# Neural-network predictions for possibly hypothetical materials

SnGeSiS6 (space group P-1) / ML-r²SCAN+rVV10 shifted to the HSE06 gap / birefringence Δn at 589 nm 0.14
RhNa2F8 (space group I422) / ML-r²SCAN shifted to the HSE06 gap / birefringence Δn at 589 nm 0.11
CaLaO2Cl (space group P21/m) / ML-r²SCAN shifted to the HSE06 gap + spin-orbit coupling / birefringence Δn at 589 nm 0.06
SrBi3O(PO4)3 (space group P21/m) / ML-r²SCAN shifted to the HSE06 gap / birefringence Δn at 589 nm 0.06
Tb2GeB2O8 (space group Pbcn) / ML-r²SCAN shifted to the HSE06 gap / birefringence Δn at 589 nm 0.03
lithium phosphate (space group Pmn21) / ML-r²SCAN+rVV10 shifted to the HSE06 gap / birefringence Δn at 589 nm 0.006
Rb2ThI6 (space group P-31m) / ML-r²SCAN+rVV10 shifted to the HSE06 gap / birefringence Δn at 589 nm 0.015
Sr7TaSi2N9 (space group P21/m) / ML-r²SCAN shifted to the HSE06 gap / birefringence Δn at 589 nm 0.06